Formula  Symmetry  Case  Functional  Remark  Result
DyThPIrRh2  I-4  -  ML-r2SCAN  4f levels left out  predicted band gap 0.0 eV
calcium bismuth oxide Ca₄Bi₂O  I4/mmm  (110) slab  an ML model of the study of adsorption in HSE06 (starting from r2SCAN's structures)  -  adsorption energy of H by HSE06 0.7 eV
tungsten osmium carbide W₃OsC₂  P-6m2  -  ML-r2SCAN, quasi-harmonic to first order  -  mean linear thermal expansion at 300 K by r2SCAN 4 10⁻⁶/K
ordered CsSb₀.₂₅As₀.₇₅  P-43m  Cs interstitial migration, path: the easiest  ML-r2SCAN+rVV10 on a learned potential's paths  -  migration barrier 0.2 eV